C on the P site in BaGe2P2 [P4_2mc, No. 105] (at the defect's most favorable μ limit) was studied in ML-r²SCAN with HSE06 band edges (remark: further charges may be stable), where its defect formation energy with EF halfway between the VBM and CBM equals 2.77 eV.